Machine-learning estimates, not calculations

m-hafnium oxide, lanthanum-for-hafnium substitution adjacent to a barium-for-hafnium substitution (LaHf–BaHf) / ML-estimated HSE06 (remark: shallow levels aren't counted) / transition level below conduction band (-1/-3): 3.83 eV
zinc-blende gallium phosphide (No. 216), sodium-for-gallium substitution adjacent to a cadmium-for-gallium substitution (NaGa–CdGa) / estimated HSE06 (remark: shallow levels aren't counted) / transition level below conduction band (-1/-2): 1.66 eV
ZrSiO4 (I41/amd), Ca on Zr's site next to Cl on O's site / ML-predicted HSE06 (remark: shallow levels aren't counted) / transition level below conduction band (-1/-3): 0.17 eV
diamond cubic silicon, interstitial cobalt adjacent to interstitial chlorine (Co_i–Cl_i) / ML-predicted HSE06 (remark: shallow levels aren't counted) / transition level below conduction band (+1/0): 0.47 eV
ordered Hf0.5Zr0.5O2 (No. 7), interstitial oxygen adjacent to a phosphorus-for-zirconium substitution (O_i–P_Zr), an ordered alloy / surrogate HSE06 (remark: shallow levels aren't counted) / transition level below conduction band (-1/-3): 1 eV
bixbyite indium oxide (No. 206), tellurium-for-oxygen substitution adjacent to a carbon-for-oxygen substitution (TeO–CO) / ML-estimated HSE06 (remark: shallow levels aren't counted) / transition level below conduction band (+8/+6): 2.54 eV
corundum (alumina), interstitial potassium adjacent to a carbon-for-oxygen substitution (K_i–C_O) / surrogate HSE06 (remark: shallow levels aren't counted) / transition level below conduction band (+1/0): 4.84 eV
diamond-cubic germanium (No. 227), interstitial lithium adjacent to substitutional sulfur (Li_i–S_Ge) / ML-predicted HSE06 (remark: shallow levels aren't counted) / transition level below conduction band (+1/-1): 0.02 eV
zinc-blende InP (F-43m), As on In's site next to P on In's site / surrogate HSE06 (remark: shallow levels aren't counted) / transition level below conduction band (+2/+1): 0.41 eV